Estimated by a model fitted to DFT

Compound, System, Method, Binding energy of the pair in charge state -2 [eV]
monoclinic HfO2, substitutional Y on the Hf site in the first coordination shell of one K atom in an interstitial position, estimated HSE06, 0.05